Approximate values: calculated results with some random noise added.

We consider crystalline Mo3Ti on a-Al2O3, with 2 O/nm² at the interface (remark: a learned potential made the glass), for which the approximate DFT (r2SCAN) unrelaxed interfacial separation energy per unit area is about 2.2 J m-2.
The approximate r2SCAN+rVV10 with HSE06 band edges n-SBH for a hexagonal Hf5Ge3(10-10) contact on zircon-type HfSiO4(101) (remark: this method failed a lab check: a barrier's change between two metals on one substrate) is about 2.1 eV.
Approximate hybrid DFT (HSE06) | diffusion of nitrogen-site carbon via nitrogen vacancies in hexagonal BN (q=0) | Em (3D) | 6.0 eV
Note on Sr on Hf's site next to W on Hf's site in HfZrO4 (Pc, an ordered alloy) (remark: the host may rearrange around Sr_Hf–W_Hf(+3); the host may rearrange around Sr_Hf–W_Hf(+2)): trap depth Ec − Et (3+/2+) with approximate hybrid DFT (HSE06) is about 4.88 eV.
The barrier height for holes going from In0.5Al0.5P to In0.5Ga0.5P for the In0.5Al0.5P-on-In0.5Ga0.5P(001) heterointerface, according to approximate DFT (r2SCAN), is -0.2 eV.
For reference, the approximate HSE06 + spin-orbit coupling barrier height for electrons going from Si0.125Ge0.875 to Al0.125Ga0.875As for Si0.125Ge0.875/Al0.125Ga0.875As on Ge(110) (remark: this method failed a lab check: barrier for electrons) is about 0.34 eV.
According to approximate DFT (r2SCAN), the interfacial segregation energy relative to bulk GaSb for substitutional Al on the Ga site at the InAs/GaSb(001) interface (0.66 × 10¹⁴ atoms per square centimeter) equals about 0.00 eV.
[approximate r2SCAN+rVV10 with HSE06 band edges] The barrier height for electrons going from BaSb2O6 to Ga2O3 for the rhombohedral Ga2O3(01-12)/trigonal BaSb2O6(10-11) heterojunction is about 0.43 eV.
The approximate r2SCAN with HSE06 band edges result for the p-SBH of β-Ga2O3(-201) with a Zn overlayer (remark: this method failed its lab check) is about 3.72 eV.
Note on the orthorhombic FeP2(010)/α-AlAsO4(01-12) heterojunction: barrier height for holes going from FeP2 to AlAsO4 with approximate r2SCAN+rVV10 with HSE06 band edges is about 3.49 eV.
Modelling diffusion of silver-site aluminum via silver vacancies in Ag with approximate DFT (r2SCAN), one finds that the E_f^vac is about 0.88 eV.
The entry for the gallium-germanium pair (Ga_{Al}–Ge_{Al}) in alpha-Al2O3 records the approximate hybrid DFT (HSE06) pair binding energy (neutral defects, positive if bound) as about -0.22 eV.
